# Output of a DFT surrogate for materials that may not exist (not calculations)

compound & space group & system & method & 50% thermal conductivity accumulation frequency [cm⁻¹] \\
\hline
AuCd2InS4 & No. 121 & T = 300 K & ML-r2SCAN meta-GGA & 50 \\
La2Zr3ScAg3S12 & No. 7 & T = 300 K & ML-r2SCAN meta-GGA & 35 \\
LiSc(PO4)F & No. 12 & T = 300 K & ML-r2SCAN meta-GGA & 80 \\
ordered ZnGaTe1.5S5.5 & No. 123 & T = 300 K & ML-r²SCAN+rVV10 & 29 \\
Mg2CrV3O8 & No. 148 & T = 300 K & ML-r²SCAN+U & 88 \\
ordered Zn0.25Cd0.5Hg0.25Se & No. 29 & T = 300 K & ML-r²SCAN+rVV10 & 23 \\
Pr3AsO3 & No. 12 & T = 300 K & ML-r2SCAN meta-GGA & 49 \\
YAlWO6 & No. 102 & T = 300 K & ML-r2SCAN meta-GGA & 69 \\